Task: estimate the ML-r2SCAN+rVV10 result for melt-quenched amorphous Ti-doped SiO2 (11 cation % Ti) (remark: a learned potential made the glass).
Answer: Young modulus 64 GPa

Q: What does ML-r2SCAN+U give for tetragonal CuAlO2F in P4/nmm, #129?
A: The E_form is -2.41 eV/atom.

Task: estimate the ML-r2SCAN+rVV10 with HSE06 band edges result for Tl(0001) on KTaO3(110) (cubic perovskite structure).
Answer: n-type Schottky barrier -0.53 eV

Task: estimate the ML-HSE06 result for cubic Fe4O4(AsO4)3 in P-43m, #215.
Answer: electronic contribution to the dielectric constant 4.12

Q: What does ML-r2SCAN+rVV10 with HSE06 band edges give for ZrC(100)/ML MoSSe (S side down) (remark: this method failed a lab check)?
A: The n-type Schottky barrier is 0.13 eV.

Q: What does ML-r2SCAN+rVV10 with HSE06 band edges give for monolayer GeS on Ru(0001) (remark: this method failed a lab check)?
A: The n-type Schottky barrier is 0.87 eV.

Q: What does ML-r2SCAN+rVV10 give for Sb2Se3(100) grown on hexagonal GaN(11-20) (remark: this method failed a lab check)?
A: The work of interfacial separation is 0.56 J/m^2.

Q: What does ML-r2SCAN+U give for orthorhombic NiW2O7 (nickel tungsten oxide) in Pnna, #52?
A: The E_form is -1.99 eV/atom.

Q: What does ML-HSE06 with spin-orbit coupling where it matters, averaged at 300 K, over all directions give for orthorhombic CaNb2S4 (calcium niobium sulfide) in Pbcm, #57?
A: The ⟨mh*⟩ (HSE06) is 0.48 m_e.

Task: estimate the ML model of a dielectric-dependent hybrid+SOC result for Sr0.5Pb0.5ZrO3/Ba0.5Pb0.5ZrO3 on PbSnO3(001) (remark: this method failed a lab check).
Answer: conduction band offset ΔEc (positive if lower in Sr0.5Pb0.5ZrO3) -0.38 eV

Task: estimate the ML-HSE06 result for K4MnS4 in P21/c.
Answer: predicted energy band gap 0.92 eV

Task: estimate the ML-r2SCAN+rVV10 result for Sr5Ca3Cd2Te10 in I4/m.
Answer: predicted energy band gap 1.78 eV

Task: estimate the ML-r2SCAN+rVV10 with HSE06 band edges result for a Hg interstitial in orthorhombic ordered Hg0.5Zn0.5S in Pmn21, #31 (optimal growth conditions for forming the defect) (remark: further charges may be stable).
Answer: energy of defect formation with the Fermi level at the gap centre 1.57 eV

Q: What does ML-r2SCAN give for cubic MgMnCo4 intermetallic in F-43m, #216?
A: The E_form is -0.03 eV/atom.

Task: estimate the ML-HSE06+SOC result for In0.9375Ga0.0625As/AlSb on InP(001) (remark: this method failed a lab check).
Answer: conduction band offset ΔEc (positive if lower in In0.9375Ga0.0625As) 1.04 eV

Task: estimate the ML-r2SCAN result for the (100) facet of tetragonal Be4Al3Si (beryllium aluminum silicide) in P4/mmm, #123.
Answer: workfunction 4.36 eV